Surrogate-model predictions

compound	space group	case	theory	result
alpha-Al2O3	-	nearest-neighbour pair of the Al monovacancy and the Al monovacancy	ML-predicted HSE06	binding energy for v_Al(-1) + v_Al(0) → v_Al–v_Al(-1) 1.37 eV
β-Si3N4	P63/m	Se_N-H_i complex	ML-HSE06	E_B (neutral) 3.51 eV
diamond cubic Si	Fd-3m	interstitial vanadium complexed with bismuth at a substitutional site	ML-HSE06	complex binding energy for Bi$_\text{Si}^{+}$ + vanadium$_\text{i}^{+}$ → (Bi$_\text{Si}$-vanadium$_\text{i}$)$^{2+}$ (energy cost of separating the pair) -0.15 eV
wurtzite GaN	P63mc	nearest-neighbor pair of Hf on the Ga site and a Ca atom occupying a Ga site	ML-HSE06	binding energy with pair and constituents neutral 3.28 eV
rhombohedral LaAlO3	-	S on the O site paired with an Al interstitial	surrogate HSE06	energy lowering upon pairing, S_O(0) + Al_i(+1) → S_O–Al_i(+1) 0.48 eV
BN	F-43m	Sc_B-V_B complex	ML-HSE06	binding energy of the -3 complex 1.24 eV
cubic CdTe	-	substitutional I on the Te sublattice paired with interstitial Na	ML-HSE06	charge-conserving binding energy for I_Te(+1) + Na_i(+1) + 2 e⁻ → I_Te–Na_i(0) -0.11 eV
2H-WSe2	-	C on W's site next to Ca on W's site	ML-predicted HSE06	binding energy (positive if they attract) (Fermi level at the conduction band's bottom) -0.27 eV
monoclinic HfO2	-	Br_O-Nb_Hf complex	ML-HSE06	charge-conserving binding energy for Br_O(-1) + Nb_Hf(-1) → Br_O–Nb_Hf(-2) 0.63 eV
orthorhombic Si2N2O	-	Ga-on-N substitution with an empty O lattice site as its nearest neighbour	ML-predicted HSE06	fixed-charge binding energy (q = +1) 1.35 eV
Hf0.5Zr0.5O2 in hafnia's polar orthorhombic form, with Hf and Zr in alternate (001) planes	-	Li_Hf-W_Hf pair	ML-predicted HSE06	binding energy evaluated at the host's own trapped hole's level 0.14 eV
zinc-blende InP	-	nearest-neighbour pair of substitutional Te on the P site and a single Ga atom replacing In	surrogate HSE06	pair binding energy for a Fermi level at the valence band's top 0.09 eV
wurtzite AlN	P63mc	Ga on N's site next to interstitial H	ML-predicted HSE06	binding energy (positive if they attract) (between neutral defects) 2.48 eV
ZrSiO4	I41/amd	interstitial Fe next to interstitial Zr	ML-estimated HSE06	binding energy (positive if they attract) (Fe_i(+1) + Zr_i(+2) → Fe_i–Zr_i(+3)) 0.1 eV
wurtzite ZnO	P63mc	Ga_Zn-Sn_Zn complex	surrogate HSE06	binding energy of the +1 complex -0.05 eV
β-Ga2O3	C2/m	nearest-neighbor pair of a Mn atom at an interstitial site and Ca substituting for Ga	ML-estimated HSE06	binding energy in the neutral charge state 3.45 eV